Surrogate-model predictions for possibly hypothetical materials.

Within ML-r2SCAN+U, MgMn4Si8O22 [P1] is found to have a predicted electronic band gap of 1.00 eV.

Within ML-r2SCAN, rhombohedral Ti2Cu2Be15 [R-3m] is found to have a predicted electronic band gap of 0.00 eV.